A machine-learned model estimated all of the following values to approximate the stated functional; they are not calculations or measurements. Some random noise has been added.

Note that the ML-r²SCAN+rVV10 work of adhesion (energy per area to part the interface into relaxed surfaces, leaving the impurity where the energy is lower) for the Ir(111)/KCl(001) junction incorporating chlorine at a coverage of 0.80 ML (remark: this method failed a lab check: a work of adhesion's change between two substrates) is 0.6 J m⁻².
The ML-DFT (r2SCAN) data give the relaxed work of adhesion for Cu(001) in contact with MgB2(10-11) across an interface containing a sheet density of 1.4e15 zirconium atoms per cm² (remark: not checked against measurements) as 2.6 J m⁻².
The predicted work of separation (relaxed separated slabs minus the joined interface, per unit area, with the impurity on its preferred side) for the Cd(0001)/B-terminated NbB2(0001) interface with hydrogen at 0.71 monolayer coverage (remark: not checked against measurements), using ML-DFT (r2SCAN), is 0.0 J m⁻².
At the ML-r²SCAN+rVV10 level, the relaxed separation work (lower of the values for leaving the impurity on the film or on the substrate) for the interface between Au(001) and rutile-type GeO2(100) containing sulfur impurities at 4.0e14 cm⁻² (remark: this method failed a lab check: a work of adhesion's change between two substrates) is 0.4 J m⁻².
Question: For Pd(111)/C-terminated WC(0001) with boron at 0.46 monolayer coverage between film and substrate (remark: not checked against measurements), what is the relaxed adhesion energy (work per area to split the interface, minimized over which surface keeps the impurity) in ML-DFT (r2SCAN)? Answer: 2.04 J m⁻².
For the Ag(111)/Ti-terminated Ti2AlC(0001) interface after the addition of boron at an areal density of 3.1 nm^-2 (remark: not checked against measurements), we find the ML-DFT (r2SCAN) relaxed work of separation (impurity left on the energetically preferred surface) to be about 2.91 J m⁻².
We consider K(110) deposited over zirconium impurities at 3.7e14 cm⁻² on PtSi(210) (remark: this method has passed no lab check, and failed one on pairs that react), for which the ML-r²SCAN+rVV10 relaxed film-substrate work of separation is 1.1 J m⁻².
